Read every value below as a machine-learned estimate of what the stated method would give, not as a calculation or measurement. Some random noise has been added.

Estimated bulk-to-interface segregation energy for P occupying one Si site at the Si(110) face beneath a layer of HfOs (relaxed from COD 1523505) (remark: an idealized interface) (surrogate DFT-r2SCAN): -0.9 eV.
The table lists the surrogate DFT-r2SCAN segregation energy (energy change on moving the dopant from inside the semiconductor to its most stable interface site) for S on a host lattice site placed at the NiGe (MnP type)-on-SiGe(110) interface (remark: an idealized interface) as -1.84 eV.
Question: For C at a site normally held by Si at the buried interface of TiNi-covered SiGe(110) (remark: an idealized interface), what is the best-site segregation energy (interface minus semiconductor interior) in surrogate DFT-r2SCAN? Answer: -0.93 eV.
Surrogate DFT-r2SCAN predicts the minimum segregation energy (interface minus semiconductor interior, at the most favourable site) for one F atom in an interstitial position at the interface of CaGe (CrB type) on Si(110) (remark: an idealized interface) to be -3.6 eV.
